Estimated by a model fitted to DFT

Formula & Space group & Case & Functional & Result \\
\hline
monoclinic ZrO$_{2}$ & - & complex of a C substitutional on O and a C substitutional on Zr & ML-predicted hybrid DFT (HSE06) & E$_{b}$ for Fermi level at the host's own trapped hole's level (energy released on pairing) 1.78 eV \\
2H-MoS$_{2}$ & - & complex of an Ag substitutional on Mo and a Ni substitutional on Mo & estimated hybrid DFT (HSE06) & E$_{b}$ for $\mathrm{Ag_{Mo}}$′ + $\mathrm{Ni_{Mo}}$′ -> ($\mathrm{Ag_{Mo}}$-$\mathrm{Ni_{Mo}}$)′′ (energy released on pairing) 0.4 eV \\
β-Ga$_{2}$O$_{3}$ & - & complex of a Fe substitutional on Ga and F in an interstitial position & ML-hybrid DFT (HSE06) & E$_{b}$ for Fermi level at the host's own trapped hole's level (energy released on pairing) -0.03 eV \\
HfZrO$_{4}$ & Pc, #7 & complex of a P substitutional on Hf and a W substitutional on Hf, an ordered alloy & ML-predicted hybrid DFT (HSE06) & E$_{b}$ for $\mathrm{P_{Hf}}$′′′ + $\mathrm{W_{Hf}}$′′ -> ($\mathrm{P_{Hf}}$-$\mathrm{W_{Hf}}$)′′′′′ (energy released on pairing) -0.11 eV \\
wurtzite ZnO & - & complex of a P substitutional on Zn and an O vacancy defect & surrogate hybrid DFT (HSE06) & E$_{b}$ for E$_{F}$ at the VBM (energy released on pairing) -2.07 eV \\
zinc-blende GaP & F-43m & Mo on Ga's site next to Zr on Ga's site & estimated hybrid DFT (HSE06) & E$_{b}$ for $\mathrm{Mo_{Ga}}^{•}$ + $\mathrm{Zr_{Ga}}^{•}$ -> ($\mathrm{Mo_{Ga}}$-$\mathrm{Zr_{Ga}}$)$^{••}$ (energy released on pairing) -0.11 eV \\
diamond cubic Si & Fd-3m & interstitial C next to interstitial Co & estimated hybrid DFT (HSE06) & E$_{b}$ for $\mathrm{C_{i}}^{×}$ + $\mathrm{Co_{i}}^{•}$ -> ($\mathrm{C_{i}}$-$\mathrm{Co_{i}}$)$^{•}$ (energy released on pairing) 0.99 eV \\
C & Fd-3m & Al on C's site next to Sc on C's site & ML-estimated hybrid DFT (HSE06) & E$_{b}$ for neutral pair from neutral constituents (energy released on pairing) 3.78 eV \\
4H-SiC & P6$_{3}$mc, #186 & complex of an Ag substitutional on C and a P substitutional on Si & surrogate hybrid DFT (HSE06) & E$_{b}$ for $\mathrm{Ag_{C}}$′ + $\mathrm{P_{Si}}^{•}$ -> ($\mathrm{Ag_{C}}$-$\mathrm{P_{Si}}$)$^{×}$ (energy released on pairing) 1.65 eV \\
m-HfO$_{2}$ & - & complex of C in an interstitial position and Mn in an interstitial position & ML-estimated hybrid DFT (HSE06) & E$_{b}$ for $\mathrm{C_{i}}^{×}$ + $\mathrm{Mn_{i}}^{×}$ -> ($\mathrm{C_{i}}$-$\mathrm{Mn_{i}}$)$^{×}$ (energy released on pairing) 1.58 eV \\
InGaZnO$_{4}$ & P2/m, #10 & complex of a N substitutional on O and a P substitutional on O, an ordered alloy & ML-estimated hybrid DFT (HSE06) & E$_{b}$ for E$_{F}$ at the CBM (energy released on pairing) -0.26 eV \\
wurtzite GaN & P6$_{3}$mc, #186 & complex of a Si substitutional on N and F in an interstitial position & ML-estimated hybrid DFT (HSE06) & E$_{b}$ for $\mathrm{Si_{N}}$′ + $\mathrm{F_{i}}$′ -> ($\mathrm{Si_{N}}$-$\mathrm{F_{i}}$)′′ (energy released on pairing) -0.12 eV \\